Estimates, from a fitted model

# ML-estimated hardness [GPa]; ML-estimated Debye temperature [K]; ML-estimated heat of formation [eV per atom]; ML-estimated thermal conductivity λ [W/mK]; ML-estimated volume per atom [Å³]
Cs3Rb2Bi5O10: 1.84, 157, -1.4, 0.89, 22.8
Ti₀.₅₇Hf₀.₄₃C: 26.8, 682, -1.0, 34.9, 11.50
AlGeRh: 7.0, 354, -0.67, 13.9, 15.19
NbRhTaTiV: 6.2, 318, -0.33, 18.2, 15.97
OsGe₂: 7.8, 383, -0.10, 6.1, 15.52
NbB₄: 28.9, 879, -0.48, 71, 8.33
AgInSnSe₄: 1.79, 173, -0.46, 0.86, 27.4
Ti₀.₈₂Ta₀.₀₉₈V₀.₀₀₂Al₁.₀₈: 4.43, 511, -0.40, 23.9, 16.27
Mg₂C: 8.2, 795, -0.06, 20.3, 13.51
Lu2Fe2Si2C (C2/m): 10.0, 369, -0.67, 3.31, 14.76
LaCu₀.₉₇Sb₀.₅Au₁.₅: 2.98, 182, -0.63, 12.3, 21.2
V₁.₉₅As₀.₀₅O₅: 5.5, 453, -2.3, 3.67, 12.78
tetragonal Ru₅SiAg₂ (I4/mcm): 6.7, 340, 0.05, 15.4, 14.22
tetragonal ordered Al₀.₅Ga₀.₅CuS₂ (I4̄): 4.37, 365, -0.9, 3.61, 18.59
cubic Mg₃AlN (Pm3̄m): 6.3, 563, -0.47, 16.7, 15.60
BaIn₂: 1.77, 193, -0.50, 2.73, 33.3